Machine-learning estimates, not calculations

| compound | method | remark | result |
|---|---|---|---|
| bcc Mo(100) on a hexagonal WB₂(0001) substrate | ML-estimated r²SCAN+rVV10 | - | work of separation (WoS) 5.5 J/m2 |
| cubic ZnGa₂O₄(110) on a cubic BAs(110) substrate | ML-estimated r²SCAN+rVV10 | - | work of separation (WoS) 2 J/m2 |
| bcc V(100) on a tetragonal Mo₃B₂(201) substrate | ML-estimated r²SCAN+rVV10 | - | work of separation (WoS) 4.7 J/m2 |
| Ir(001) deposited on MoO₃(100) | ML-estimated r²SCAN+rVV10 | this method failed a lab check: a work of adhesion's change between two substrates | interfacial cleavage energy 1.2 J/m2 |
| hexagonal Co(10-11) on a fcc Cu(100) substrate | ML-estimated r²SCAN+rVV10 | - | work of separation (WoS) 3.6 J/m2 |
| P42/mnm MoO2(101) on R-3 ScCl3(0001) | ML-estimated r²SCAN+rVV10 | this method failed a lab check: work of separation | work of separation (WoS) 0.4 J/m2 |
| P3121 IrGe4(10-11) on F-43m ScPtSb(100) | ML-estimated r²SCAN+rVV10 | this method failed a lab check: work of separation | work of separation (WoS) 1.7 J/m2 |
| cubic CaTe(100) on a chalcopyrite-type CuPN₂(101) substrate | ML-estimated r²SCAN+rVV10 | - | work of separation (WoS) 1.7 J/m2 |
| cubic Li₂S(110) on a half-Heusler VFeSb(110) substrate | ML-estimated r²SCAN+rVV10 | - | work of separation (WoS) 1.5 J/m2 |
| rhombohedral ZrCl₂(0001) on an orthorhombic Ag₂SO₄(001) substrate | ML-estimated r²SCAN+rVV10 | - | work of separation (WoS) 0.4 J/m2 |
| cubic AlP(110) on a cubic K₂SiF₆(110) substrate | ML-estimated r²SCAN+rVV10 | - | work of separation (WoS) 0.5 J/m2 |
| R-3m RbNdSe2(0001) on P-3m1 ZrS2(0001) | ML-estimated r²SCAN+rVV10 | - | work of separation (WoS) 0.4 J/m2 |